Estimates, from a fitted model

For each compound: ML-estimated elastic constant C12 [GPa]; ML-estimated volume per atom [Å^3]; ML-estimated melting temperature T_m [K]
GaMg$_3$Sb$_3$, 29 28 976
HoB2Ru2C, 180 12.0 2149
SrPtF6, 13 14.3 815
K$_{2.85}$Rb$_{0.15}$SF, 12 26 1007
H$_5$P [#194], 1.9 12.6 121
Al$_{0.16}$Hg$_{0.64}$Pt$_{6.32}$Re$_{0.88}$, 220 15.2 1662
Ir$_{0.78}$Os$_{0.22}$, 240 14.0 2718
Pt3Si, 200 14.4 1560